All values below are estimates from a machine-learned model of what the named method would give, not calculations or measurements. Some random noise has been added.

According to ML-r2SCAN, the segregation energy (dopant energy at the best interface site minus that inside the semiconductor) for the C interstitial at the interface of amorphous Lu2O3 on Ge(001) (remark: an idealized interface; a learned potential made the glass) equals -1.1 eV.
Within the ML-r2SCAN approximation, the bulk-to-interface transfer energy (dopant energy at the best interface site minus that in the semiconductor) for the Ga_Si substitutional defect located at the Si(111)/Nb3In (relaxed from COD 1538629) boundary (remark: an idealized interface) takes the value -1.2 eV.
Evaluating the segregation energy per dopant atom for the N_i defect sitting between the Nb film and the SiGe(001) surface (remark: an idealized interface) with ML-r2SCAN gives about -1.7 eV.
In the case of W at an interstitial site located at the SiGe(001)/amorphous Dy2O3 boundary (remark: an idealized interface; a learned potential made the glass), the segregation energy (energy change on moving the dopant from inside the semiconductor to its most stable interface site) from ML-r2SCAN is about -2.95 eV.
Applied to interstitial Sc at the plane of contact between amorphous Al2O3 and Si3Ge(001) (remark: an idealized interface; a learned potential made the glass), ML-r2SCAN gives the solute segregation energy (energy with the dopant at its preferred interface site less that with it in the semiconductor) as -4.3 eV.
Within the ML-r2SCAN approximation, the interface segregation energy for interstitial Nb at an interface site in the Mo (bcc)/SiGe(001) stack (remark: an idealized interface) takes the value -2.82 eV.
